Estimates, from a fitted model

# ML-estimated band gap [electron-volts]; ML-estimated volume per atom [Å³]
AgAsS₄Zn | 2.11 21.6
Ba3B1.9Sb0.1S6 | 3.02 25.5
Bi₁.₆₇Sb₀.₃₃Te₂S | 0.26 31.0
As₄CdIn₄Se | 0.50 28.0
MnCu2O2 | 2.10 12.18
Cs₂Te₀.₃Rb₀.₇Br₆ | 2.13 38.4
AgGa₀.₉In₀.₁SnS₄ | 2.34 23.7
InP₀.₉₄Sb₀.₀₆ | 1.21 25.8